Estimates, from a fitted model

Columns: ML-estimated band-gap energy [electron volts]; ML-estimated thermal conductivity [W/(m K)]; ML-estimated bulk modulus [gigapascals]; ML-estimated dielectric constant; ML-estimated linear thermal expansion coefficient [10⁻⁶/K]
P4Sn (C2/c, no. 15) = 0.88 4.11 38 16.2 10.2
GdSbH5CS7 = 2.67 0.99 21 10.2 19.6
Bi3LiO9Zn4 (P2/c, no. 13) = 2.66 1.46 74 20.3 10.9
Tm0.4Tb0.6VO4 = 3.53 6.3 130 11.2 4.8
CsSn0.2Ge0.8Br3 (Pm-3m, no. 221) = 2.18 0.459 17 22.1 28.9
Si0.22Ge0.78 = 0.94 24.0 80 14.6 5.3
Hg3Rb2Se4 = 1.95 0.376 23 13.8 24.6
TmRhO3 = 1.84 4.67 200 14.4 8.2
Li0.8K0.2MoS2 = 1.03 4.45 77 13.4 15.4
La4Se2.91Te0.09O4 = 1.85 2.31 77 21.3 12.8
CuK2O4Si = 2.73 2.60 58 6.7 14.4
Sn0.95Te0.05Br2 = 2.94 0.65 19 28.6 29.6
Nb7Fe3O19 = 1.40 2.68 160 28.2 6.6
La2Si0.4Ge0.6S5 = 2.80 1.28 62 15.0 11.1
EuKO2 = 3.50 4.19 80 12.5 14.2
InSe0.75S0.25 = 1.44 3.32 33 11.6 12.3
BiS9SmW2 = 1.41 0.96 41 21.7 10.6
FeO8V2Y = 1.96 3.23 100 13.6 5.0
Eu0.9Cu0.1Se = 1.76 1.51 54 12.9 14.0
Ge5S4Te = 1.02 0.83 37 41.7 14.0
As3BiO12Pb3 = 3.35 1.10 66 32.7 13.0
Sb0.77Bi0.23SeI = 1.47 0.65 22 50.0 23.5
MnRb2S4Si = 3.17 1.13 25 7.8 22.3
Sr1.94Ba0.06TmNbO6 = 3.92 2.29 140 28.1 8.6
Ca2P2Sr = 2.23 4.24 42 13.2 14.3
SnO0.06Se0.94 = 0.86 1.17 33 35.3 16.2
FeS3Si = 1.78 2.99 42 9.4 12.4
NaIn0.78Fe0.22O2 = 2.70 3.52 110 12.1 14.5
Ba2.92Zn0.08Ga2Sb4O16 = 3.43 2.16 110 13.1 9.4
Ba2.98Ca0.02Ir2O7 = 0.21 2.08 120 22.6 12.9
Fe3O6W = 1.67 2.66 150 20.2 9.5
Br2Cl2PdRb2 = 1.76 0.94 13 4.94 42.8